# Approximate values from a learned model for known or invented materials (not simulated directly)

With ML-r2SCAN, quasi-harmonic to first order, we obtain for F$_2$O$_4$SeSn (P4/n) a direction-averaged linear expansion coefficient α$_L$(300 K) computed with the r2SCAN functional of 17.2 ×10⁻⁶ K⁻¹. With ML-r²SCAN, we obtain for a (0001) slab of MnN$_5$Sr$_6$ (P6$_3$/mcm) an ionization potential of 2.14 eV. With ML-r²SCAN, we obtain for Sn-doped Al at 700 K a free energy change per solute atom on segregation from the bulk to grain boundaries of -0.66 eV. Calculations on the Pb$_{0.5}$Ba$_{0.5}$ZrO$_3$/Ca$_{0.5}$Sr$_{0.5}$TiO$_3$ interface (substrate: NdScO$_3$(001)) with an ML model of a dielectric-dependent hybrid+SOC (remark: this method failed a lab check) yield a conduction-band edge of Sr$_{0.5}$Ca$_{0.5}$TiO$_3$ above that of Ba$_{0.5}$Pb$_{0.5}$ZrO$_3$ of -0.95 eV. Calculations on BeFe$_2$O$_8$P$_2$ (P1) with ML-r2SCAN+U (remark: without LO-TO splitting) yield an ω$_{max}$(Γ) of 1161 cm⁻¹. Calculations on I-4 BAsO4(100) on P42/mnm MgF2(100) with ML-r2SCAN+rVV10 with HSE06 band edges yield a valence-band edge of BAsO$_4$ above that of MgF$_2$ of 1.07 eV. Calculations on the ZnSe/InP interface (substrate: GaAs(001)) with ML-HSE06+SOC (remark: this method failed a lab check) yield a valence-band edge of ZnSe above that of InP of -0.57 eV. Calculations on single-layer Bi$_2$Se$_3$/Pd(111) with ML-r2SCAN+rVV10 yield an energy per unit area to separate the interface into unrelaxed slabs of 1.56 J m-2. With ML-r²SCAN, we obtain for a (20$\bar{1}$) slab of Cu$_4$Ge$_3$O$_{12}$Ti (C2) (from the bulk band edges) an ionization potential of 7.08 eV. With ML-r2SCAN+U+rVV10, we obtain for ordered GdTeBr$_{3.5}$Cl$_{3.5}$ (P1) a shear modulus μ of 5.9 GPa. With ML-r2SCAN+U, we obtain for Ac$_2$MnO$_8$Rh (P$\bar{1}$) a hole effective mass of 3.12 m₀. Calculations on O$_7$Sn$_2$SrZn$_2$ (I4/mmm) with ML-HSE06 yield an estimated bandgap of 2.79 eV. With ML-r2SCAN+rVV10, we obtain for CdDyRbSe$_3$ (Cm) (remark: without LO-TO splitting) an ω$_{max}$(Γ) of 204 cm⁻¹. Calculations on the V$_{\mathrm{O}}$ defect in Mo$_3$O$_8$Sr$_2$ (P6$_3$mc) with ML-HSE06 (remark: further charges may be stable) yield an ε(0/+1) − E$_v$ of 1.21 eV. With ML-r²SCAN, we obtain for a-Co$_{0.53}$Nb$_{0.26}$Ge$_{0.11}$Ni$_{0.1}$ (remark: a learned potential made the glass) an E$_{form}$ of -0.03 eV atom⁻¹. Calculations on Ag2PdAlCl6 (R-3m, rhombohedral) with ML-r²SCAN yield a conduction-band effective mass of 3.8 m₀. With ML-r2SCAN+rVV10, we obtain for non-crystalline B$_{0.35}$Sn$_{0.29}$Zn$_{0.21}$W$_{0.15}$O$_{1.76}$ (remark: a learned potential made the glass) a density (d) of 5.16 g cm⁻³. Calculations on amorphous Re55Si32Sc13 oxynitride with 38% N with ML-HSE06 (remark: a learned potential made the glass) yield an estimated E$_g$ including tail states of 2.98 eV. Calculations on Cl$_8$Ga$_2$I$_3$Mg$_4$ (P$\bar{1}$) with ML-r2SCAN+rVV10 yield a K$_0$ of 16.3 GPa. With ML-r2SCAN+rVV10, we obtain for amorphous Al41Si30B29 oxynitride with 45% N (remark: a learned potential made the glass) an E$_{form}$ of -2.05 eV atom⁻¹. Calculations on GaO$_3$Si (P$\bar{6}$m2) with ML-optB86b-vdW yield a ΔH$_f$ of -2.31 eV atom⁻¹. With ML-r²SCAN, we obtain for TiZn$_2$/AlGaAs$_2$(110) an interface energy E$_{int}$ of 0.71 J m-2. With ML-r²SCAN, we obtain for B$_2$Be$_2$GeO$_7$ (Imm2) a ΔH$_f$ of -2.45 eV atom⁻¹. Calculations on F on O's site in Tb3ONSe2 (C2/m) (in the growth that favours it most) with ML-r2SCAN with HSE06 band edges (remark: further charges may be stable) yield a defect formation energy with E$_F$ halfway between the VBM and CBM of -1.00 eV.